Values estimated by a neural network for known or invented materials (not simulated directly)

compound & space group & functional & formation energy [eV/atom] \\
\hline
Ag3AsO4 & Pmn21 & ML-r2SCAN & -0.72 \\